Within ML-HSE06 + spin-orbit coupling, the interface of SiGe (6.25% Ge) with Al0.125Ga0.875As0.5625Sb0.4375, strained to GaAs (110) (remark: this method failed a lab check) is found to have an electron barrier from the first layer into the second of 0.44 eV.